ML-r2SCAN predicts that the (211) surface of RuIr2Si7 (I4/mmm) has a ΔE_CH3* (r2SCAN) of -0.11 eV.
ML-BEEF-vdW, on RPBE's structures predicts that an Ag2Al3Zn(001) slab (P4/mmm, No. 123) has an E_ads(H) from BEEF-vdW of 0.28 eV.
ML-RPBE gives the (101) surface of FeNi6B3 (P4/mmm) a sulfur adsorption energy calculated with the RPBE functional of -1.80 eV.
ML-r2SCAN predicts that a MgPd5Si(001) slab (P4/mmm, No. 123) has a r²SCAN adsorption energy of N of 0.35 eV.